Surrogate-model predictions

## C2/m TaSb2(001) on C2/m ZnV2O6(10-1)
ML-predicted r2SCAN+rVV10 results
remark: this method failed a lab check: work of separation
work of separation: 2.08 J/m²

## Pnma TiB(001)/Fm-3m Al(110) junction
ML-predicted r2SCAN+rVV10 results
work of separation: 3.37 J/m²